All results below come from a machine-learned surrogate that estimates what the named method would give; none is a calculation or measurement. Some random noise has been added.

With ML-r2SCAN, the interface segregation energy (referenced to the dopant inside the semiconductor, negative if the best interface site attracts it) for the Ti interstitial at the junction of PtSn2 and Si(001) (remark: an idealized interface) is -1.63 eV.
In the case of an extra Au atom between lattice sites placed at the TiAl3-on-Si(111) interface (remark: an idealized interface), the segregation energy (minimum dopant energy over interface sites minus its energy within the semiconductor) from ML-r2SCAN is -3.0 eV.
ML-r2SCAN interface segregation energy for substitutional Si at the interface of V3Pt (relaxed from COD 1538794) on Ge(110) (remark: an idealized interface): -0.3 eV.
With ML-r2SCAN, the interfacial segregation energy (energy at the preferred interface site, taking the semiconductor interior as zero) for one Cl atom in an interstitial position at the plane of contact between PdGa (relaxed from COD 8103055) and Si(111) (remark: an idealized interface) is -2.88 eV.
For a system consisting of one Fe atom in an interstitial position located at the Si(001)/Cd (hcp) boundary (remark: an idealized interface), the ML-r2SCAN segregation energy is about -0.5 eV.
